None of the values below was calculated or measured; each is a machine-learned estimate of what the named method would yield. Some random noise has been added.

Property: energy of segregation (dopant at the optimal interface site minus dopant in the semiconductor); system: B substituting for Si placed at the Au-on-Si(110) interface (remark: an idealized interface); estimated r²SCAN value: about -0.6 eV.
The table lists the estimated r²SCAN segregation energy (dopant energy at the best interface site minus that inside the semiconductor) for the Pt2Ge/Si(001) heterointerface hosting the Mg-on-Si substitution (remark: an idealized interface) as -4.2 eV.
Density functional theory with estimated r²SCAN puts the segregation energy (minimum dopant energy over interface sites minus its energy within the semiconductor) for the Mg_Si substitutional defect at the interface of Os on Si(110) (remark: an idealized interface) at about -3.3 eV.
Modelling an extra F atom between lattice sites at the buried interface of RhGa-covered Si(111) (remark: an idealized interface) with estimated r²SCAN, one finds that the best-site segregation energy is -1.2 eV.
Turning to a single vanadium interstitial at the Si(001) face beneath a layer of Ag3Sn (relaxed from COD 9011118) (remark: an idealized interface), the estimated r²SCAN dopant segregation energy (best interface site relative to the semiconductor interior, negative if the interface is preferred) amounts to -1.3 eV.
The estimated r²SCAN result for the dopant segregation energy of Sb on the Si sublattice at the interface of Si(111) with an overlayer of NbPt2 (remark: an idealized interface) is about -0.7 eV.
We consider one Ge atom in place of a host Si atom located at the Si(111)/MgGa2 (relaxed from COD 1523559) boundary (remark: an idealized interface), for which the estimated r²SCAN segregation energy (minimum dopant energy over interface sites minus its energy within the semiconductor) is -0.2 eV.
Method: estimated r²SCAN; property: segregation energy (negative when the best interface site is more stable than a site inside the semiconductor); structure: the Pt interstitial placed at the Ni3Si-on-SiGe(001) interface (remark: an idealized interface); value: -2.41 eV.
In this work, the solute segregation energy (energy with the dopant at its preferred interface site less that with it in the semiconductor) for interstitial Au where Ta2Co (relaxed from COD 1524529) meets Si(111) (remark: an idealized interface) at the estimated r²SCAN level is -3.2 eV.
The value we adopt for the estimated r²SCAN segregation energy (dopant energy at the best interface site minus that inside the semiconductor) of an interface between a-Lu0.8Nb0.2O1.7 and Ge(001) containing an interstitial Zr atom (remark: an idealized interface; a learned potential made the glass) is about -4.9 eV.
Next is the Sc_i defect where NiGe meets Si(110) (remark: an idealized interface), where estimated r²SCAN puts the segregation energy (dopant energy at the best interface site minus that inside the semiconductor) at -2.47 eV.
